Machine-learning estimates, not calculations

ML-r2SCAN+rVV10 predicts that a rock-salt TbAs (100)/hexagonal Hf (0001) junction has a work of separation of 2.5 J/m².
ML-r2SCAN+rVV10 gives the Ce (001)/Ti-terminated Ti₅Si₃ (0001) interface (remark: this method has passed no lab check, and failed one on pairs that react) a work of separation of 2.7 J/m².
ML-r2SCAN+rVV10 predicts that an AlB2-type YbSi₂ (112̄0)/bcc Nb (110) junction has a work of separation of 3.1 J/m².
ML-r2SCAN+rVV10 predicts that a tetragonal V₃B₂ (110)/hexagonal LaSeF (101̄2) junction (remark: this method failed a lab check: work of separation) has a work of separation of 2.1 J/m².
ML-r2SCAN+rVV10 gives a cubic LaRu₂ (100)/trigonal ZrS₂ (0001) junction (remark: this method failed a lab check: work of separation) a work of separation of 1.7 J/m².
ML-r2SCAN+rVV10 gives a hexagonal Re (0001)/hexagonal TiB₂ (0001) junction a work of separation of 5.9 J/m².
ML-r2SCAN+rVV10 gives a trigonal Ni₂In₃ (011̄1)/rhombohedral NdAlO₃ (112̄0) junction (remark: this method failed a lab check: work of separation) a work of separation of 0.9 J/m².
ML-r2SCAN+rVV10 gives P63/mcm Zr5Si3(0001) on Immm Sr2PdO3(001) (remark: this method failed a lab check: work of separation) a work of separation of 1.9 J/m².
ML-r2SCAN+rVV10 gives a ZrSi2-type HfGe₂ (010)/cubic HoTe (100) junction a work of separation of 1.6 J/m².
ML-r2SCAN+rVV10 predicts that Pbca ZnAs(010) on Pnma NaMgF3(001) has a work of separation of 0.5 J/m².
ML-r2SCAN+rVV10 gives Fm-3m SrF2(110) on R-3m CuAlO2(11-20) a work of separation of 1 J/m².
ML-r2SCAN+rVV10 gives an antiperovskite Ti₃InN (111)/cubic GeTe (100) junction (remark: this method failed a lab check: work of separation) a work of separation of 2.3 J/m².
ML-r2SCAN+rVV10 gives a tetragonal TiH₂ (101)/tetragonal V₃B₂ (110) junction a work of separation of 3.7 J/m².
ML-r2SCAN+rVV10 predicts that P6/mmm ThIr5(0001) on Fm-3m MgSe(100) (remark: this method failed a lab check: work of separation) has a work of separation of 2 J/m².
ML-r2SCAN+rVV10 gives a cubic MgAg (110)/bcc Nb (110) junction a work of separation of 3 J/m².
ML-r2SCAN+rVV10 gives an orthorhombic Co₂Si (001)/cubic Sr₃SnO (100) junction a work of separation of 2.1 J/m².
ML-r2SCAN+rVV10 gives a hexagonal NbN (101̄2)/rhombohedral B₆As (101̄1) junction (remark: this method failed a lab check: work of separation) a work of separation of 3.2 J/m².
ML-r2SCAN+rVV10 gives a η′-Cu₆Sn₅ (100)/bcc Na (110) junction a work of separation of 1.2 J/m².
ML-r2SCAN+rVV10 gives a bcc K (100)/orthorhombic LaGaO₃ (001) junction (remark: this method failed a lab check: work of separation) a work of separation of 0.5 J/m².
ML-r2SCAN+rVV10 gives P-3m1 HfS2(0001) on C2/m In2Ge2O7(010) a work of separation of 0.4 J/m².
ML-r2SCAN+rVV10 predicts that Pm-3m LaPd3(100) on R-3m LiPb(11-20) has a work of separation of 2.3 J/m².
ML-r2SCAN+rVV10 predicts that a fcc Pd (100)/trigonal BaZnO₂ (101̄0) junction (remark: this method failed a lab check: work of separation) has a work of separation of 1.5 J/m².
ML-r2SCAN+rVV10 gives a hexagonal CrSb (0001)/fcc Ac (111) junction a work of separation of 2.2 J/m².
ML-r2SCAN+rVV10 gives a cubic LuS (100)/orthorhombic AlGaN₂ (010) [wurtzite (10-10)] junction (remark: this method failed a lab check: work of separation) a work of separation of 1.7 J/m².